Estimates, from a fitted model

# ML-estimated refractive index; ML-estimated band-gap energy [eV]; ML-estimated modulus of rigidity [GPa]; ML-estimated melting point [K]
Cd3N2 = 3.04, 0.41, 42, 1200
Li2CuH4Cl4O2 = 1.66, 3.0, 11, 540
CsK2AlF6 = 1.39, 9.9, 18, 1200
BaTi(GeO3)3 = 1.83, 3.9, 47, 1600
Rb5Na6In11O22 = 1.91, 3.7, 55, 1700
Ag2SnF6 = 1.52, 4.0, 12, 740
Pb0.552Cd0.273Sr0.161Ba0.014F2 = 1.68, 5.5, 25, 1000
K2Pd3S3.76Pt0.24 = 2.77, 1.4, 12, 1100
Rb2H2WO5 = 1.62, 4.9, 11, 790
SmNO4 = 1.79, 4.3, 31, 1200
HfH4Se2S2 = 2.26, 2.3, 9, 640
potassium hexabromopalladate(IV) (P-3m1, trigonal) = 2.43, 1.6, 6.7, 690
Rb3MgAlF8 = 1.41, 10.3, 27, 1200
calcium peroxide = 1.72, 5.2, 56, 1700
Nb0.23BP0.77O4 = 1.66, 4.3, 36, 1100
RbKSeO4 (P63, hexagonal) = 1.52, 5.2, 13, 940
Sc0.21Al0.79Sb = 3.53, 1.3, 24, 1200
AsH4S3V = 2.39, 1.9, 12, 630
Sr3CoN3 = 2.51, 0.60, 32, 1400
silver lanthanum tungstate = 2.14, 3.4, 35, 1400
BeGeAs2 = 3.42, 1.4, 55, 1400
OSi = 1.94, 3.0, 36, 1100
MnSbO(PO4) = 1.81, 3.6, 32, 1100
Ba2SrSeO6 = 1.87, 3.8, 52, 1900